Rough figures, taken from calculations and perturbed at random

Task: estimate the approximate HSE06 result for the (Te_Si–Ga_Si) defect complex in diamond cubic silicon (Fd3̄m, No. 227).
Answer: binding energy (positive if they attract) (Ga_Si(-1) + Te_Si(+1) → Ga_Si–Te_Si(0)) 1.11 eV